These calculated values have been blurred a little, so none is exact.

Applied to a cadmium dopant on an indium site adjacent to a cadmium dopant on an indium site in cubic indium phosphide (F4̄3m), approximate HSE06 hybrid DFT gives the binding energy (positive if they attract) (Cd_In(-1) + Cd_In(-1) → Cd_In–Cd_In(-2)) as 0.1 eV.
Question: For Si on Ga's site next to a vacancy of O in InGaZnO4 (P2/m, an ordered alloy), what is the binding energy (positive if they attract) (Si_Ga(+1) + v_O(+2) → Si_Ga–v_O(+3)) in approximate r2SCAN meta-GGA? Answer: about -0.28 eV.
We consider a silicon dopant on a lanthanum site adjacent to a fluorine dopant on an oxygen site in hexagonal lanthanum oxide (P3̄m1) (remark: some electrons of F_O–Si_La(-5) may be the host's own; F_O–Si_La(-5) may not be converged; the host may rearrange around F_O–Si_La(-5)), for which the approximate HSE06 hybrid DFT binding energy (positive if they attract) (Fermi level at the conduction band's bottom) is about 2.70 eV.
In this work, the binding energy (positive if they attract) (N_O(+5) + Ta_Hf(+1) → N_O–Ta_Hf(+6)) for a tantalum dopant on a hafnium site adjacent to a nitrogen dopant on an oxygen site in HZO (Pc, ordered alloy phase) (remark: the host may rearrange around N_O–Ta_Hf(+6); N_O–Ta_Hf(+6) may not be converged; the host may rearrange around N_O(+5); N_O(+5) may not be converged) at the approximate r2SCAN meta-GGA level is -0.47 eV.
At the approximate r2SCAN meta-GGA level, the binding energy (positive if they attract) (C_O(+6) + v_O(+2) → C_O–v_O(+8)) for an oxygen vacancy defect adjacent to a carbon dopant on an oxygen site in monoclinic zirconia (remark: C_O–v_O(+8) is lower with its parts further apart; the host may rearrange around C_O–v_O(+8); C_O–v_O(+8) may not be converged; C_O(+6) may not be converged) is -2.15 eV.
The approximate HSE06 hybrid DFT value of the binding energy (positive if they attract) (La_Hf(-1) + Mg_Hf(-2) → La_Hf–Mg_Hf(-3)) for La on Hf's site next to Mg on Hf's site in HfO2 (Pca21) is -0.42 eV.
For an oxygen dopant on an arsenic site adjacent to a magnesium dopant on a gallium site in zincblende gallium arsenide, we find the approximate HSE06 hybrid DFT binding energy (positive if they attract) (Fermi level at the valence band's top) to be 1.73 eV.
With approximate HSE06 hybrid DFT, the binding energy (positive if they attract) (Fermi level at the host's own trapped hole's level) for Ga on Ti's site next to interstitial H in rutile TiO2 (P42/mnm) (remark: sensitive to the host's soft mode) is about -0.2 eV.
The binding energy (positive if they attract) (Zn_Cu(-1) + Zn_Cu(0) → Zn_Cu–Zn_Cu(-1)) that approximate r2SCAN meta-GGA assigns to Zn on Cu's site next to Zn on Cu's site in Cu2O (Pn-3m) (remark: the host may rearrange around Zn_Cu–Zn_Cu(-1)) is about 0.71 eV.
According to approximate PBE0, the binding energy (positive if they attract) (Hf_Zr(0) + Ti_Zr(-2) → Hf_Zr–Ti_Zr(-2)) for a titanium dopant on a zirconium site adjacent to a hafnium dopant on a zirconium site in monoclinic zirconia (P2₁/c) equals about 0.01 eV.
The table lists the approximate r2SCAN meta-GGA binding energy (positive if they attract) (Y_La(0) + v_La(-1) → Y_La–v_La(-1)) for a lanthanum vacancy defect adjacent to an yttrium dopant on a lanthanum site in hexagonal lanthanum oxide (remark: the host may rearrange around Y_La–v_La(-1); the host may rearrange around v_La(-1)) as about 0.25 eV.
Next is O on As's site next to a vacancy of As in zinc-blende GaAs (F-43m) (remark: the host may rearrange around O_As–v_As(+2); O_As–v_As can rearrange into a lower defect; v_As can rearrange into a lower defect), where approximate r2SCAN meta-GGA puts the binding energy (positive if they attract) (O_As(+1) + v_As(+1) → O_As–v_As(+2)) at about 0.3 eV.
The approximate HSE06 hybrid DFT binding energy (positive if they attract) (Fermi level at the valence band's top) for a hafnium dopant on an indium site adjacent to an aluminum dopant on a gallium site in IGZO (P2/m, ordered alloy phase) is -0.1 eV.
The approximate HSE06 hybrid DFT number for the binding energy (positive if they attract) (Si_Hf(0) + Ta_Hf(+1) → Si_Hf–Ta_Hf(+1)) of a tantalum dopant on a hafnium site adjacent to a silicon dopant on a hafnium site in hafnium oxide (Pca2₁) is about 0.92 eV.
If you need the binding energy (positive if they attract) (Fermi level at the conduction band's bottom) for an interstitial hydrogen atom adjacent to a barium dopant on a hafnium site in monoclinic hafnium oxide, approximate HSE06 hybrid DFT gives about 0.7 eV.
